Surrogate-model predictions

ML-HSE06 predicts that a nearest-neighbor pair of a nitrogen interstitial and magnesium on the zirconium site in monoclinic ZrO2 has a complex binding energy for total charge +1 of 2.55 eV.

ML-estimated HSE06 predicts that the nearest-neighbour configuration of the C_Al substitutional defect and a single C interstitial in θ-Al2O3 has a binding energy for all-neutral constituents of 3.83 eV.

estimated hybrid DFT (HSE06) predicts that Ga on Si's site next to vanadium (V, which isn't a vacancy) on Si's site in 4H-SiC (P63mc) has a pair binding energy (Ga_{Si}⁻ + vanadium_{Si}⁰ -> (Ga_{Si}-vanadium_{Si})⁻, energy cost of separating the pair) of 0.13 eV.

estimated HSE06 gives Ba on Ga's site next to N on O's site in beta-Ga2O3 a complex binding energy, Ba_Ga(-1) + N_O(+1) → Ba_Ga–N_O(0) of 0.58 eV.